Machine-learning estimates, not calculations

| Compound | Symmetry | System | Functional | Remark | Result |
|---|---|---|---|---|---|
| polar orthorhombic HfO2 | Pca21 | Te on O's site next to a vacancy of Hf | surrogate HSE06 | shallow levels aren't counted | transition level above valence band (-2/-4) 3.32 eV |
| SiC | F-43m | interstitial Sc atom in the +3 charge state, 3C | surrogate r2SCAN | - | migration energy 2.92 eV |